Values estimated by a neural network for possibly hypothetical materials (not simulated directly)

Calculations on a TiIr/InGaAs2 (001) Schottky contact with ML-r²SCAN yield an interfacial energy of 0.73 J/m2.